A fitted model's guesses for materials that may not exist (not calculations)

Within ML-r²SCAN, monoclinic Ba2Y3Ge4 [P2_1/c] is found to have a square root of the mean-square Fermi velocity of 1.80 ×10⁵ m/s.